Estimates for ideal, clean interfaces

crystal & functional & remark & work of separation [J m-2] \\
\hline
Zr$_5$Si$_3$(10$\bar{1}$0) grown on ZrRu(110) & ML-estimated r2SCAN+rVV10 & - & 4.3 \\
BaSe(100) grown on PbCl$_2$(100) & ML-estimated r2SCAN+rVV10 & - & 0.4 \\
MgAl$_2$O$_4$(110) grown on SnTe(110) & ML-estimated r2SCAN+rVV10 & - & 0.6 \\
YMg(100) grown on Nb$_3$Ge(111) & ML-estimated r2SCAN+rVV10 & - & 2.8 \\
TaSe$_3$(001) grown on NbAs(001) & ML-estimated r2SCAN+rVV10 & - & 3.4 \\
HoS(100) grown on Sr$_2$Si(100) & ML-estimated r2SCAN+rVV10 & this method failed a lab check: work of separation & 0.7 \\
P63/mmc Re(10-11) on Pm-3m FeNi3(111) & ML-estimated r2SCAN+rVV10 & - & 5.1 \\
InTe(110) grown on TiGe$_2$(010) & ML-estimated r2SCAN+rVV10 & - & 1.3 \\
CaZrO$_3$(100) grown on Ca$_3$WO$_6$(010) & ML-estimated r2SCAN+rVV10 & - & 3 \\
P4/mmm MnPt(101) on Fm-3m Pd(100) & ML-estimated r2SCAN+rVV10 & - & 4 \\
TiAl$_3$(001) grown on AgGaTe$_2$(101) & ML-estimated r2SCAN+rVV10 & this method failed a lab check: work of separation & 1.8 \\
ZrH$_2$(101) grown on TiGe$_2$(010) & ML-estimated r2SCAN+rVV10 & - & 1.9 \\